{"compound": "P63mc BeO(11-20) on R-3m SrZrN2(10-14)", "method": "ML-r²SCAN+rVV10 with HSE06 band edges", "valence band discontinuity ΔEv (positive if higher in BeO) [eV]": -3.44}
{"compound": "hexagonal Hf(0001)/cubic CdTe(110) interface", "method": "ML-r²SCAN+rVV10", "remark": "this method failed a lab check", "W_sep [J m⁻²]": 1.88}
{"compound": "elemental bismuth (Bi)", "space_group": "R-3m", "system": "dilute Ru impurity", "method": "ML-r²SCAN+rVV10", "enthalpy of solution from the pure element [eV]": 2.42}
{"compound": "AuBa2Cu3Ge4", "space_group": "P-4m2", "method": "ML-r²SCAN", "predicted energy gap [eV]": 0.00}
{"compound": "In3SrZn", "space_group": "Cmcm", "method": "ML-r²SCAN+rVV10", "predicted energy gap [eV]": 0.00}
{"compound": "a-SiO2/a-HfO2 interface with Al–Yb oxide interlayer (cation ratio 75:25)", "method": "ML-r²SCAN", "remark": "a learned potential made the glass; this method failed a lab check; the HfO2 is largely crystalline", "ΔVth [V]": 0.044}
{"compound": "amorphous aluminum hafnium silicon oxide (Al0.36Hf0.34Si0.3O1.82)", "method": "ML-r²SCAN+rVV10", "remark": "a learned potential made the glass", "mass per unit volume [g/cm^3]": 5.17}
{"compound": "a-Al23.1Si13.4La1.9O56N5.5", "method": "ML-r²SCAN", "remark": "a learned potential made the glass", "E_form [eV per atom]": -2.89}